Estimated by a model fitted to DFT

| Compound | Method | Remark | Work of separation [J/m²] |
|---|---|---|---|
| P63/mmc Hf2S(0001) on Im-3m Cs(110) | ML-predicted r2SCAN+rVV10 | - | 1.29 |
| P63/mmc MnSb(10-10) on Pm-3m ZrRh3(110) | ML-predicted r2SCAN+rVV10 | - | 3.41 |
| Cmce CoGe2(110) on Pm-3m FeNi3(110) | ML-predicted r2SCAN+rVV10 | - | 3.91 |
| hexagonal ZrNi3(0001)/zinc-blende BN(111)B | ML-predicted r2SCAN+rVV10 | this method failed a lab check: work of separation | 4.09 |
| monoclinic Pd7Se2(100)/hexagonal Ti(0001) | ML-predicted r2SCAN+rVV10 | - | 4.41 |
| hexagonal NiSb(10-10)/trigonal HfS2(0001) | ML-predicted r2SCAN+rVV10 | this method failed a lab check: work of separation | 0.29 |
| hexagonal Sm(0001)/trigonal IrGe4(0001) | ML-predicted r2SCAN+rVV10 | - | 3.34 |
| hexagonal Ti(10-11)/monoclinic NiWO4(120) | ML-predicted r2SCAN+rVV10 | this method failed a lab check: work of separation | 4.06 |
| cubic MgAl2O4(111)/monoclinic ScAl3N4(010) [wurtzite (11-20)] | ML-predicted r2SCAN+rVV10 | - | 2.42 |
| tetragonal MnIr(110)/monoclinic MoTe2(001) | ML-predicted r2SCAN+rVV10 | - | 1.55 |
| Pmmn RuB2(100) on Cmc21 Cs2Se3(110) | ML-predicted r2SCAN+rVV10 | this method failed a lab check: work of separation | 1.01 |
| chalcopyrite MgGeP2(100)/cuprite Cu2O(111) | ML-predicted r2SCAN+rVV10 | - | 1.34 |
| tetragonal Zr2Si(001)/monoclinic Nb2Se3(10-1) | ML-predicted r2SCAN+rVV10 | - | 2.39 |
| cubic HfRu(110)/rutile-type IrO2(110) | ML-predicted r2SCAN+rVV10 | - | 4.58 |
| D03 LaMg3(110)/hexagonal NaO(10-10) | ML-predicted r2SCAN+rVV10 | this method failed a lab check: work of separation | 2.2 |
| B2 ThTe(110)/cubic LaRh2(110) | ML-predicted r2SCAN+rVV10 | - | 3.15 |
| tetragonal W2B(211)/cubic SrMg(110) | ML-predicted r2SCAN+rVV10 | - | 2.53 |
| Ama2 Sr2GeSe4(010) on Cmcm CsCuO(100) | ML-predicted r2SCAN+rVV10 | - | 0.67 |
| cubic LaS(100)/cubic AgCl(110) | ML-predicted r2SCAN+rVV10 | this method failed a lab check: work of separation | 1.34 |
| cubic YSe(100)/cubic VFeSb(100) | ML-predicted r2SCAN+rVV10 | this method failed a lab check: work of separation | 2.2 |
| orthorhombic Ta5B6(010)/cubic Ir(111) | ML-predicted r2SCAN+rVV10 | - | 6.73 |
| Ba(110) on NbC(110) | ML-predicted r2SCAN+rVV10 | this method has passed no lab check, and failed one on pairs that react | 2.31 |
| CuPd(110) on Pd2Si(0001) | ML-predicted r2SCAN+rVV10 | this method has passed no lab check, and failed one on pairs that react | 3.08 |
| Pm-3m HoHg(100) on P63/mmc V2GaC(0001) | ML-predicted r2SCAN+rVV10 | - | 3.39 |
| t-HfO2(001)/B1 KF(100) | ML-predicted r2SCAN+rVV10 | - | 0.84 |
| B1 KF(100)/tetragonal Ba2OTe(001) | ML-predicted r2SCAN+rVV10 | - | 0.35 |
| face-centered cubic Al(110)/rhombohedral Ni3C(10-14) | ML-predicted r2SCAN+rVV10 | - | 4.56 |
| Cmcm V2B3(010) on Pnma SrZrO3(010) | ML-predicted r2SCAN+rVV10 | this method failed a lab check: work of separation | 3.59 |
| tetragonal MoO2(100)/C-type Lu2Si2O7(010) | ML-predicted r2SCAN+rVV10 | this method failed a lab check: work of separation | 0.92 |
| cubic SrZrO3(100)/hexagonal MoTe2(0001) | ML-predicted r2SCAN+rVV10 | - | 0.48 |
| C15 PrPt2(111)/rhombohedral In6WO12(0001) | ML-predicted r2SCAN+rVV10 | this method failed a lab check: work of separation | 2.45 |
| Fm-3m CaSe(100) on P-62m SrAs(10-10) | ML-predicted r2SCAN+rVV10 | - | 0.73 |